Estimated by a model fitted to DFT

the NbB(111) (Cmcm)/VN(100) (Fm-3m) interface was studied in surrogate r²SCAN+rVV10, where its work of separation equals 3.2 J/m².
Within surrogate r²SCAN+rVV10, Pnma PtGe(001) on I41md TaAs(103) is found to have a work of separation of 1.6 J/m².
the HfC(100) (Fm-3m)/HfO2(001) (P42/nmc) interface was studied in surrogate r²SCAN+rVV10 (remark: this method failed a lab check: work of separation), where its work of separation equals 1.9 J/m².
Within surrogate r²SCAN+rVV10, Pb(111) on top of HfO2(100) (polar orthorhombic hafnia type) (remark: this method failed a lab check: a work of adhesion's change between two substrates) is found to have a work of separation of 0.5 J/m².
Rh(001) on top of rock salt-structured CaO(001) was studied in surrogate r²SCAN+rVV10 (remark: this method failed a lab check: a work of adhesion's change between two substrates), where its work of separation equals 1.2 J/m².
the ZnF2(100) (P42/mnm)/PdS(001) (P42/m) interface was studied in surrogate r²SCAN+rVV10, where its work of separation equals 0.5 J/m².
the Co(10-10) (P63/mmc)/ZrMo2(110) (Fd-3m) interface was studied in surrogate r²SCAN+rVV10, where its work of separation equals 4.4 J/m².
Pt(111) on top of Al-terminated 211 MAX-structured V2AlC(0001) was studied in surrogate r²SCAN+rVV10 (remark: this method has passed no lab check, and failed one on pairs that react), where its work of separation equals 5.1 J/m².